Rough figures, taken from calculations and perturbed at random

A lanthanum–tantalum defect pair (La<sub>Zr</sub>–Ta<sub>Hf</sub>) in ordered Hf<sub>0.5</sub>Zr<sub>0.5</sub>O<sub>2</sub> (space group Pc) (chemically ordered alloy) was studied in approximate DFT-HSE06 (remark: the host may rearrange around La_Zr–Ta_Hf(+2)), where its double donor level (+1/+2) above E<sub>v</sub> equals 0.56 eV.
A carbon–nitrogen defect pair (C<sub>O</sub>–N<sub>O</sub>) in low quartz (SiO<sub>2</sub>) was studied in approximate DFT-HSE06, where its donor level (0/+1) above E<sub>v</sub> equals 3.35 eV.
Within approximate DFT-HSE06, a magnesium–titanium defect pair (Mg<sub>Hf</sub>–Ti<sub>Hf</sub>) in monoclinic HfO<sub>2</sub> (remark: Mg_Hf–Ti_Hf(-4) may not be converged) is found to have a transition level (-4/-3) above E<sub>v</sub> of 5.31 eV.
An oxygen–hydrogen defect pair (O<sub>F</sub>–H<sub>i</sub>) in cubic CaF<sub>2</sub> was studied in approximate DFT-HSE06, where its double donor level (+1/+2) above E<sub>v</sub> equals 0.99 eV.
Within approximate DFT-HSE06, a chlorine–magnesium defect pair (Cl<sub>O</sub>–Mg<sub>Zr</sub>) in m-ZrO<sub>2</sub> (remark: the host may rearrange around Cl_O–Mg_Zr(+1)) is found to have a transition level (+1/+3) above E<sub>v</sub> of 1.2 eV.
A phosphorus–vacancy defect pair (P<sub>Si</sub>–V<sub>Si</sub>) in zincblende Si<sub>0.5</sub>Ge<sub>0.5</sub> (space group F-43m) (chemically ordered alloy) was studied in approximate DFT-HSE06 (remark: P_Si–v_Si(-2) can rearrange into a lower defect; P_Si–v_Si(-3) can rearrange into a lower defect; P_Si–v_Si can rearrange into a lower defect), where its triple acceptor level (-3/-2) above E<sub>v</sub> equals 0.82 eV.
Within approximate DFT-HSE06, a vacancy–vacancy defect pair (V<sub>O</sub>–V<sub>O</sub>) in α-Al<sub>2</sub>O<sub>3</sub> is found to have an acceptor level (-1/0) above E<sub>v</sub> of 7.47 eV.
An aluminum–hafnium defect pair (Al<sub>Ge</sub>–Hf<sub>Ge</sub>) in hexagonal GeO<sub>2</sub> was studied in approximate DFT-HSE06 (remark: the host may rearrange around Al_Ge–Hf_Ge(+1)), where its donor level (0/+1) above E<sub>v</sub> equals 0.54 eV.